Rough figures, taken from calculations and perturbed at random.

The ΔEc (GeBi₂Te₄ relative to BiTeI) obtained with approximate r2SCAN+rVV10 with HSE06 band edges for a vertical GeBi₂Te₄/BiTeI heterostructure of monolayers is about 0.81 eV.
Approximate r2SCAN+rVV10 with HSE06 band edges puts the ΔEc (BN relative to SnO) for a vertical BN/SnO heterostructure of monolayers at about 1.10 eV.
Approximate r2SCAN+rVV10 with HSE06 band edges predicts the ΔEc (SnO relative to phosphorene) for SnO on phosphorene to be about 1.04 eV.
Here the ΔEc (SnS relative to ZrNI) for a vertical SnS/ZrNI heterostructure of monolayers is given by approximate r2SCAN+rVV10 with HSE06 band edges as 2.0 eV.
In the approximate r2SCAN+rVV10 with HSE06 band edges description of a vertical WTe₂/MoS₂ heterostructure of monolayers, the ΔEc (WTe₂ relative to MoS₂) is 0.40 eV.
According to approximate r2SCAN+rVV10 with HSE06 band edges, the ΔEc (LaOCl relative to BiClTe) for a vertical LaOCl/BiClTe heterostructure of monolayers equals 2.1 eV.
System: a vertical Cu₂WS₄/HfSe₃ heterostructure of monolayers; functional: approximate r2SCAN+rVV10 with HSE06 band edges; ΔEc (Cu₂WS₄ relative to HfSe₃): 0.72 eV.
Approximate r2SCAN+rVV10 with HSE06 band edges puts the ΔEc (HfSe₃ relative to PbI₂) for a vertical HfSe₃/PbI₂ heterostructure of monolayers at about 0.01 eV.
With exchange and correlation described by approximate r2SCAN+rVV10 with HSE06 band edges, the ΔEc (HfSSe relative to MoSeTe) for a vertical HfSSe/MoSeTe heterostructure of monolayers (remark: unreliable, as it has next to no gap) is -1.36 eV.
For ZrSeS on Mo0.25W0.75Te2 (remark: unreliable, as it has next to no gap), approximate r2SCAN+rVV10 with HSE06 band edges gives the ΔEc (ZrSeS relative to Mo₀.₂₅W₀.₇₅Te₂) as about -0.83 eV.
